Nd₃FeGaTe₇ (P6₃, No. 173) by ML-r2SCAN meta-GGA => formation enthalpy -1.2 eV per atom
ScBiMoO₆ (P3̄m1, No. 164) by ML-r2SCAN+U => modulus of rigidity (G) 58 GPa